ML-r2SCAN, quasi-harmonic to first order gives rhombohedral Al6MoO12 [No. 148] a mean linear thermal expansion coefficient at 300 K from r2SCAN of 7.4 ×10⁻⁶ K⁻¹.

ML-r2SCAN gives Lu8MnTeO [P1] an average linear thermal expansion coefficient at 300 K of 11.4 ×10⁻⁶ K⁻¹.

ML-r2SCAN gives trigonal Ba2Ga3Ge [No. 156] an average linear thermal expansion coefficient at 300 K of 15.0 ×10⁻⁶ K⁻¹.

ML-r2SCAN, quasi-harmonic to first order gives half-Heusler YPtBi a mean linear thermal expansion coefficient at 300 K from r2SCAN of 10.4 ×10⁻⁶ K⁻¹.

ML-r2SCAN, quasi-harmonic to first order gives monoclinic Zr2TiN4 [No. 10] a mean linear thermal expansion coefficient at 300 K from r2SCAN of 10.3 ×10⁻⁶ K⁻¹.

ML-r2SCAN gives monoclinic Sr4Pd4O11 [No. 6] an average linear thermal expansion coefficient at 300 K of 9.8 ×10⁻⁶ K⁻¹.

ML-r2SCAN, quasi-harmonic to first order predicts that tetragonal Y4Mg3Ni [No. 123] has a mean linear thermal expansion coefficient at 300 K from r2SCAN of 13.2 ×10⁻⁶ K⁻¹.

ML-r2SCAN, quasi-harmonic to first order gives Na2PdSn [C2/m] a mean linear thermal expansion coefficient at 300 K from r2SCAN of 28.0 ×10⁻⁶ K⁻¹.